Machine-learning estimates, not calculations

We ran estimated HSE06 on a H interstitial beside C replacing an Al atom in theta-Al2O3 and found that its binding energy (positive if they attract) (C_Al(+1) + H_i(+1) → C_Al–H_i(+2)) is 0.62 eV.
We ran estimated HSE06 on the O_C-Pd_C pair in 4H-SiC and found that its neutral binding energy is 2.43 eV.
We ran ML-estimated HSE06 on substitutional B on the Hf sublattice next to Cd in place of one Hf atom in monoclinic HfO2 and found that its binding energy (positive if they attract) (B_Hf(+1) + Cd_Hf(+1) → B_Hf–Cd_Hf(+2)) is 1.16 eV.